Estimates for ideal, clean interfaces

| crystal | functional | work of separation [J/m2] |
|---|---|---|
| tetragonal SrGa4(103) on a hexagonal Ru(0001) substrate | ML-predicted r2SCAN+rVV10 | 2.9 |
| Pm-3n Nb3Pt(111) on P4/mmm FePt(101) | ML-predicted r2SCAN+rVV10 | 3.9 |